# Output of a DFT surrogate for known or invented materials (not first-principles results)

With ML-r2SCAN, we obtain for Li4AgBr5 (P3m1) a m*_DOS (electrons) of 0.45 mₑ.
Calculations on La₄Cu₄O₄Te₃S (P4mm) with ML-r2SCAN yield a m*_DOS (electrons) of 0.80 mₑ.
Calculations on Na₃NpO₄(OH)₂ (P2₁/m) with ML-r2SCAN yield a m*_DOS (electrons) of 25.9 mₑ.
With ML-r2SCAN+U, we obtain for KPd₂O₄ (C2/m) a m*_DOS (electrons) of 7.7 mₑ.
With ML-r2SCAN+rVV10, we obtain for LuInS2 (R-3m) a m*_DOS (electrons) of 2.38 mₑ.
Calculations on K₂MgO₂ (P2₁/c) with ML-r2SCAN yield a m*_DOS (electrons) of 0.42 mₑ.
Calculations on Rb₂Mg₂Be₃F₁₂ (P2₁3) with ML-r2SCAN yield a m*_DOS (electrons) of 0.57 mₑ.
With ML-r2SCAN+rVV10, we obtain for ordered K₁.₅Li₀.₅PuSe₃ (C2/m) a m*_DOS (electrons) of 11.1 mₑ.
With ML-r2SCAN, we obtain for KNa2SbO4 (I-42m) a m*_DOS (electrons) of 0.46 mₑ.
With ML-r2SCAN+U, we obtain for Ag₅Mn₂F₁₂ (C2/m) a m*_DOS (electrons) of 5.0 mₑ.
With ML-r2SCAN, we obtain for AcNbAsH (P3m1) a m*_DOS (electrons) of 1.03 mₑ.
Calculations on MnCl₄ (P2₁) with ML-r2SCAN+U+rVV10 yield a m*_DOS (electrons) of 4.8 mₑ.